Values estimated by a neural network:

amorphous Ge47As8Te45 was studied in ML-r²SCAN+rVV10 (remark: a learned potential made the glass), where its dens. equals 5.5 g/cm^3.
Cu0.61B0.22Pt0.12Zr0.05 glass was studied in ML-DFT (r2SCAN) (remark: a learned potential made the glass), where its dens. equals 9.9 g/cm^3.
Within ML-r²SCAN+rVV10, amorphous Si0.59Sr0.25Al0.16Ox (remark: a learned potential made the glass) is found to have a dens. of 3.0 g/cm^3.
amorphous hafnium aluminum zirconium oxynitride (Hf0.85Al0.12Zr0.03O1.77N0.113) was studied in ML-r²SCAN+rVV10 (remark: a learned potential made the glass), where its dens. equals 8.9 g/cm^3.
amorphous S0.58As0.24In0.18 was studied in ML-r²SCAN+rVV10 (remark: a learned potential made the glass), where its dens. equals 3.8 g/cm^3.
Within ML-r²SCAN+rVV10, amorphous gallium calcium oxynitride (Ga0.53Ca0.47O0.968N0.198) (remark: a learned potential made the glass) is found to have a dens. of 4.1 g/cm^3.
amorphous Mo44Si32Ta24 oxynitride with 38% N was studied in ML-r²SCAN+rVV10 (remark: a learned potential made the glass), where its dens. equals 5.6 g/cm^3.
Fe0.73Ta0.19B0.08 glass was studied in ML-DFT (r2SCAN) (remark: a learned potential made the glass), where its dens. equals 10.1 g/cm^3.
amorphous B0.64Ti0.17Si0.12Ba0.07Ox was studied in ML-r²SCAN+rVV10 (remark: a learned potential made the glass), where its dens. equals 2.6 g/cm^3.
Within ML-r²SCAN+rVV10, amorphous In59Zn21Ge20 oxide (remark: a learned potential made the glass) is found to have a dens. of 6.2 g/cm^3.
amorphous aluminum hafnium tungsten oxynitride (Al0.43Hf0.33W0.24O1.165N0.574) was studied in ML-r²SCAN+rVV10 (remark: a learned potential made the glass), where its dens. equals 6.9 g/cm^3.
Y0.8Si0.11B0.09 glass was studied in ML-DFT (r2SCAN) (remark: a learned potential made the glass), where its dens. equals 4.4 g/cm^3.